Predictions of a model fitted to DFT for possibly hypothetical materials.

We ran ML-r²SCAN+rVV10 with HSE06 band edges on C2/c V2Se9(110) on Cmc21 BaMgF4(010) and found that its valence band step from BaMgF4 to V2Se9 is 4.58 eV.
When R-3m KTbS2(0001) on Pm-3m BaSnO3(100), fit 3 is calculated with ML-r²SCAN+rVV10 with HSE06 band edges (remark: 4f levels left out), the valence band step from BaSnO3 to KTbS2 is 2.18 eV.
We ran ML-r²SCAN+rVV10 with HSE06 band edges on the Cu2O(110)/CsICl2(01-12) interface and found that its valence band step from CsICl2 to Cu2O is 1.30 eV.
When the CoAsS(120)/GeSb2Te4(0001) interface is calculated with ML-r²SCAN+rVV10 with HSE06 band edges, the valence band step from GeSb2Te4 to CoAsS is -0.87 eV.
We ran ML-r²SCAN+rVV10 with HSE06 band edges on the SrCN2(01-12)/CaCN2(01-12) interface, coincidence cell 2 and found that its valence band step from CaCN2 to SrCN2 is 0.04 eV.
We ran ML-r²SCAN+rVV10 with HSE06 band edges on I-42m Zr3GeO8(001) on C2/m As2Te3(100) and found that its valence band step from As2Te3 to Zr3GeO8 is -3.47 eV.
When the Ba2PCl(10-14)/BaZnF4(010) interface is calculated with ML-r²SCAN+rVV10 with HSE06 band edges, the valence band step from BaZnF4 to Ba2PCl is 5.47 eV.
We ran ML-r²SCAN+rVV10 with HSE06 band edges on P-3m1 CaMg2Bi2(0001) on Pnnm InS(010) and found that its valence band step from InS to CaMg2Bi2 is 1.59 eV.
When the ZnSe(110)/Sb2Te3(0001) interface, coincidence cell 2 is calculated with ML-r²SCAN+rVV10 with HSE06 band edges, the valence band step from Sb2Te3 to ZnSe is -1.20 eV.
When the MgF2(100)/ZnSb2O6(101) interface is calculated with ML-r²SCAN+rVV10 with HSE06 band edges, the valence band step from ZnSb2O6 to MgF2 is -2.57 eV.
We ran ML-r²SCAN+rVV10 with HSE06 band edges on the Cu2CdGeTe4(001)/Cu2O(110) interface and found that its valence band step from Cu2O to Cu2CdGeTe4 is 0.35 eV.
When the GeS(001)/CaCrO4(100) interface is calculated with ML-r²SCAN+rVV10 with HSE06 band edges, the valence band step from CaCrO4 to GeS is 2.97 eV.
We ran ML-r²SCAN+rVV10 with HSE06 band edges on the MnTe(11-20)/BaHfN2(001) interface and found that its valence band step from BaHfN2 to MnTe is -0.49 eV.
We ran ML-r²SCAN+rVV10 with HSE06 band edges on the YI3(0001)/trigonal SiO2(10-11) interface, coincidence cell 2 and found that its valence band step from SiO2 to YI3 is 3.09 eV.
We ran ML-r²SCAN+rVV10 with HSE06 band edges on the Ta2O5(100)/GaP(100) interface and found that its valence band step from GaP to Ta2O5 is -3.52 eV.
We ran ML-r²SCAN+rVV10 with HSE06 band edges on P4/nmm LaCuOSe(102) on I4/mmm BaO2(110) and found that its valence band step from BaO2 to LaCuOSe is 1.89 eV.